Approximate values: calculated results with some random noise added.

For reference, the approximate r2SCAN segregation energy E_seg from the In0.5Al0.5As interior for the C-on-As substitutional defect at the interface of In0.5Al0.5As on (001)-oriented In0.5Ga0.5As (1.44·10¹⁴ at./cm²) is about -0.09 eV.
For an interfacial Fe impurity occupying the Al, Ga or In site in the In0.5Al0.5As-on-In0.5Ga0.5As(001) heterostructure (1.44·10¹⁴ at./cm²), we find the approximate r2SCAN segregation energy E_seg from the In0.5Al0.5As interior to be -0.03 eV.
Applied to interfacial F_i in Si0.75Ge0.25/Si(110) (1.19·10¹⁴ at./cm²) (remark: the alloy is an ordered stand-in), approximate r2SCAN gives the segregation energy E_seg from the Si0.75Ge0.25 interior as 0.04 eV.
Based on approximate r2SCAN, the impurity energy at the interface relative to the Ge interior for Cu as an interstitial at the interface of Ge on Si(110) (1.59×10¹⁴ per cm²) (remark: another sort of site lies lower) is estimated at -0.42 eV.
For reference, the approximate HSE06 impurity energy at the interface relative to the Ge interior for substitutional C on Ge or Si sites at the Ge/Si(110) interface (1.59·10¹⁴ at./cm²) is about -0.24 eV.
Modelling Tl in place of Ge at the interface of GaAs on Ge(110) (1.46×10¹⁴ per cm²) with approximate r2SCAN, one finds that the impurity energy at the interface relative to the Ge interior is -0.2 eV.
For Cl_i at the Ge/Si(110) heterointerface (1.59·10¹⁴ at./cm²) (remark: another sort of site lies lower), the approximate r2SCAN impurity energy at the interface relative to the Si interior is -0.1 eV.
Note that the approximate HSE06 segregation energy E_seg from the Al0.5Ga0.5As interior for the Sb-on-As substitutional defect at the interface of Al0.5Ga0.5As on (001)-oriented GaAs (1.56·10¹⁴ at./cm²) is -0.2 eV.
At the approximate HSE06 level, the segregation energy E_seg from the Si0.25Ge0.75 interior for B substituting for Ge or Si at the interface of Ge grown on Si0.25Ge0.75(001) (1.59·10¹⁴ at./cm²) (remark: the alloy is an ordered stand-in) is about -0.09 eV.
The approximate r2SCAN functional places the segregation energy E_seg from the Si0.75Ge0.25 interior for S in place of Ge or Si at the interface of Si0.75Ge0.25 on Si(001) (1.69×10¹⁴ per cm²) (remark: the alloy is an ordered stand-in) at about 0.13 eV.
The segregation energy E_seg from the Si0.5Ge0.5 interior for interfacial H_i in Si0.5Ge0.5/Si(111) (1.95·10¹⁴ at./cm²) (remark: the alloy is an ordered stand-in), according to approximate HSE06, is about 0.02 eV.
For the impurity energy at the interface relative to the Si interior for Zn in place of Ge or Si at the interface of Ge on Si(001) (1.69×10¹⁴ per cm²), the approximate r2SCAN value is about -0.8 eV.
Q: What is the approximate r2SCAN segregation energy E_seg from the Si0.75Ge0.25 interior for Se in place of Ge or Si at the interface of Si0.75Ge0.25 on Si(001) (0.84×10¹⁴ per cm²) (remark: the alloy is an ordered stand-in)? A: 0.02 eV.
